ML estimates for known or invented materials (not first-principles results):

When β-Ga2O3 (001) covered by V2C is calculated with ML-r2SCAN with HSE06 band edges (remark: this method failed a lab check), the n-type Schottky barrier is 0.07 eV.
When Sc3Zn6CuNi8Rh3 in #12 is calculated with ML-r2SCAN, the E_f is -0.39 eV per atom.
When Ru2Si on BAs(110) is calculated with ML-r2SCAN, the specific interface energy γi is 1.27 J/m^2.
We ran ML-r2SCAN on Na2HgGeO4 in #121 (temp. 300 K) and found that its lattice thermal conductivity κ_pure of isotopically pure material is 2.20 W m⁻¹ K⁻¹.